Surrogate-model predictions

Q: What does estimated r2SCAN+rVV10 give for NiSi₂(111)/PtTe(0001)?
A: The W_sep is 1.1 J m-2.

Task: estimate the estimated r2SCAN+rVV10 result for MoC(10-10)/NbIr(101).
Answer: W_sep 5.2 J m-2